Estimates for ideal, clean interfaces

Compound & Method & Remark & Work of separation [J/m²] \\
\hline
AuSn4(001)/AuZn(100) stack & estimated r2SCAN+rVV10 & - & 1.5 \\
WB(001)/SnO2(100) stack & estimated r2SCAN+rVV10 & this method failed a lab check: work of separation & 2.1 \\
NiGe(101)/Bi(01-15) stack & estimated r2SCAN+rVV10 & - & 1.4 \\
BaAg2(011)/TaN(10-10) [P-62m] stack & estimated r2SCAN+rVV10 & - & 2.1 \\
P63/mmc Ti3Al(0001) on Fm-3m Rb2Te(111) & estimated r2SCAN+rVV10 & this method failed a lab check: work of separation & 1 \\
V5Si3(100)/Ta(110) stack & estimated r2SCAN+rVV10 & - & 4.6 \\
Rh(100)/MgAu(100) stack & estimated r2SCAN+rVV10 & - & 3.7 \\
Imm2 Cu2GeTe3(121) on P63/mmc Tc(0001) & estimated r2SCAN+rVV10 & - & 2.4 \\